{"compound": "InGa2Se4", "space_group": "#9", "method": "ML-r2SCAN+rVV10 and r2SCAN", "Fröhlich coupling constant α for holes": 2.40}
{"compound": "Fe2Rh5Cu2", "space_group": "#12", "method": "ML-DFT (r2SCAN)", "σ_abs/V for a small spherical nanoparticle in water at λ = 700–1350 nm [μm²/μm³]": 2.50}